Output of a DFT surrogate (not simulated directly).

With ML-r2SCAN with HSE06's shift, we obtain for amorphous La67Y33 oxide (remark: a learned potential made the glass; this method failed a lab check) an estimated Tauc gap of 4.97 eV.
With ML-r2SCAN with HSE06's shift, we obtain for amorphous Hf76Ta14Si10 oxide (remark: a learned potential made the glass; this method failed a lab check) an estimated Tauc gap of 5.13 eV.
Calculations on amorphous Si64La21Al15 oxynitride with 59% N with ML-r2SCAN with HSE06's shift (remark: a learned potential made the glass; this method failed a lab check) yield an estimated Tauc gap of 4.46 eV.
Calculations on amorphous 65.3Al2O3-34.7SrO (mol%) with ML-r2SCAN with HSE06's shift (remark: a learned potential made the glass; this method failed a lab check) yield an estimated Tauc gap of 5.40 eV.
With ML-r2SCAN with HSE06's shift, we obtain for amorphous 81.7SiO2-18.3Y2O3 (mol%) (remark: a learned potential made the glass; this method failed a lab check) an estimated Tauc gap of 6.54 eV.
Calculations on a-Si0.91Al0.09O1.235N0.48 with ML-r2SCAN with HSE06's shift (remark: a learned potential made the glass; this method failed a lab check) yield an estimated Tauc gap of 5.66 eV.
With ML-r2SCAN with HSE06's shift, we obtain for a-Zr0.88Al0.12O1.293N0.431 (remark: a learned potential made the glass; this method failed a lab check) an estimated Tauc gap of 3.56 eV.
Calculations on a-Si14Ge11Sb6Se69 with ML-r2SCAN with HSE06's shift (remark: a learned potential made the glass; this method failed a lab check) yield an estimated Tauc gap of 1.82 eV.
Calculations on amorphous La60Te22W18 oxide with ML-r2SCAN with HSE06's shift (remark: a learned potential made the glass; this method failed a lab check) yield an estimated Tauc gap of 3.99 eV.
Calculations on a-Si38Ge7Se55 with ML-r2SCAN with HSE06's shift (remark: a learned potential made the glass; this method failed a lab check) yield an estimated Tauc gap of 1.99 eV.
With ML-r2SCAN with HSE06's shift, we obtain for amorphous 79GeO2·21ZrO2 (remark: a learned potential made the glass; this method failed a lab check) an estimated Tauc gap of 5.03 eV.
With ML-r2SCAN with HSE06's shift, we obtain for amorphous 91.3TiO2-8.7Ta2O5 (mol%) (remark: a learned potential made the glass; this method failed a lab check) an estimated Tauc gap of 4.06 eV.